Estimates for ideal, clean interfaces

We ran estimated r2SCAN+rVV10 on P63/mmc Ti(10-10) on F-43m YPtSb(110) (remark: this method failed a lab check: work of separation) and found that its work of separation per unit area is 2.93 J m-2.

When F-43m TiPtSn(110)/P4_2/mnm MgH2(100) is calculated with estimated r2SCAN+rVV10, the work of separation per unit area is 1.71 J m-2.

We ran estimated r2SCAN+rVV10 on P63/mmc Nb2GaC(0001) on Pmc21 ScAlN2(010) [wurtzite (10-10)] (remark: this method failed a lab check: work of separation) and found that its work of separation per unit area is 2.54 J m-2.

We ran estimated r2SCAN+rVV10 on MgF2(100) (rutile type) covered by Sn(100) (remark: this method failed a lab check: a work of adhesion's change between two substrates) and found that its interface separation energy is 0.27 J m-2.

When P6_3/mmc WS2(0001)/Fm-3m BaSe(100) is calculated with estimated r2SCAN+rVV10, the work of separation per unit area is 0.32 J m-2.

When HfO2(111) (baddeleyite structure) covered by Cu(001) is calculated with estimated r2SCAN+rVV10 (remark: this method failed a lab check: a work of adhesion's change between two substrates), the interface separation energy is 1.07 J m-2.

When P6_3/mmc Ta3AlC2(0001)/Cmcm YGe3(010) is calculated with estimated r2SCAN+rVV10, the work of separation per unit area is 4.48 J m-2.

We ran estimated r2SCAN+rVV10 on LiCl(001) (rock salt type) covered by Ag(111) (remark: this method failed a lab check: a work of adhesion's change between two substrates) and found that its interface separation energy is 0.37 J m-2.

When I-43d Y2C3(100)/I-42m Cu2CdGeSe4(001) is calculated with estimated r2SCAN+rVV10 (remark: this method failed a lab check: work of separation), the work of separation per unit area is 2.19 J m-2.

We ran estimated r2SCAN+rVV10 on F-43m ZnS(111)A/Fm-3m Na2S(111) and found that its work of separation per unit area is 0.62 J m-2.

We ran estimated r2SCAN+rVV10 on P6_3/mcm Ta5N6(0001)/P6/mmm TaB2(0001) and found that its work of separation per unit area is 3.55 J m-2.

When P-6m2 NbN(10-10) on Pnma MoO3(100) is calculated with estimated r2SCAN+rVV10 (remark: this method failed a lab check: work of separation), the work of separation per unit area is 0.37 J m-2.